Machine-learning estimates, not calculations

ML-estimated r2SCAN+rVV10 run on Pt(111) on CaO(001) (rock salt structure) (remark: this method failed a lab check: a work of adhesion's change between two substrates) finished: work of separation = 1.2 J/m²
ML-estimated r2SCAN+rVV10 run on cubic DyH2(110)/Chevrel-phase Mo3Te4(10-11) finished: work of separation = 1.3 J/m²
ML-estimated r2SCAN+rVV10 run on orthorhombic CoB(001)/M-LiTa3O8(010) (remark: this method failed a lab check: work of separation) finished: work of separation = 1.8 J/m²
ML-estimated r2SCAN+rVV10 run on Pm-3m TmAu(111) on Pnma Ni3B(010) finished: work of separation = 3.8 J/m²
ML-estimated r2SCAN+rVV10 run on trigonal MgBe2N2(0001)/monoclinic MgV2O6(10-1) finished: work of separation = 0.7 J/m²
ML-estimated r2SCAN+rVV10 run on orthorhombic Ir2Si(010)/cubic Dy2O3(110) (remark: this method failed a lab check: work of separation) finished: work of separation = 1.7 J/m²
ML-estimated r2SCAN+rVV10 run on cubic Mo3Si(100)/bcc Mo(110) finished: work of separation = 4.7 J/m²
ML-estimated r2SCAN+rVV10 run on cubic Fe(110)/L-Mg2NF(101) (remark: this method failed a lab check: work of separation) finished: work of separation = 1 J/m²
ML-estimated r2SCAN+rVV10 run on Pu2C3-type Y2C3(110)/tetragonal V3B2(201) finished: work of separation = 3 J/m²
ML-estimated r2SCAN+rVV10 run on cubic NiAl(111)/zircon-type TbVO4(100) (remark: this method failed a lab check: work of separation) finished: work of separation = 1.7 J/m²
ML-estimated r2SCAN+rVV10 run on orthorhombic SrHfO3(010)/orthorhombic Sr2In2O5(100) finished: work of separation = 2.2 J/m²
ML-estimated r2SCAN+rVV10 run on Fm-3m NaCl(110) on F-43m BeTe(110) finished: work of separation = 0.7 J/m²
ML-estimated r2SCAN+rVV10 run on Fd-3m ZrW2(111) on P63/mmc Ti(0001) finished: work of separation = 5.7 J/m²
ML-estimated r2SCAN+rVV10 run on cubic PbS(110)/rhombohedral BaTiO3(11-20) finished: work of separation = 0.9 J/m²
ML-estimated r2SCAN+rVV10 run on P6/mmm LaGa2(10-12) on Fd-3m Ge(100) (remark: this method failed a lab check: work of separation) finished: work of separation = 2.1 J/m²
ML-estimated r2SCAN+rVV10 run on cubic ScPt(111)/cubic TaIr3(111) finished: work of separation = 3.7 J/m²
ML-estimated r2SCAN+rVV10 run on tetragonal CrO2(101)/bcc Ta(100) finished: work of separation = 4.7 J/m²
ML-estimated r2SCAN+rVV10 run on Cmcm BaPd(111) on Pm-3m NbIr3(100) finished: work of separation = 2.7 J/m²
ML-estimated r2SCAN+rVV10 run on Pm-3m NdCd(100) on P-3m1 Ni2In3(10-10) finished: work of separation = 2.8 J/m²
ML-estimated r2SCAN+rVV10 run on orthorhombic SiSe2(110)/cubic BaO(100) finished: work of separation = 0.3 J/m²
ML-estimated r2SCAN+rVV10 run on cubic NiAl(110)/fluorite-type PrH2(111) finished: work of separation = 1.7 J/m²
ML-estimated r2SCAN+rVV10 run on TiSi2(021) [Cmcm]/monoclinic NbAs2(001) finished: work of separation = 2.6 J/m²
ML-estimated r2SCAN+rVV10 run on tetragonal Hf5Te4(110)/c-BN(110) (remark: this method failed a lab check: work of separation) finished: work of separation = 1 J/m²
ML-estimated r2SCAN+rVV10 run on cubic Nb3Sn(110)/orthorhombic Sr2SnS4(100) (remark: this method failed a lab check: work of separation) finished: work of separation = 2.6 J/m²